crystal & theory & remark & result \\
\hline
P63/mmc Ru(0001) on F-43m BeSe(110) & ML-r2SCAN+rVV10 with HSE06 band edges & this method failed a lab check & φ$_{Bn}$ 1.27 eV \\
amorphous Sr46Si26Y19Ti9 oxide & ML-HSE & a learned potential made the glass & estimated gap with tail states 4.85 eV \\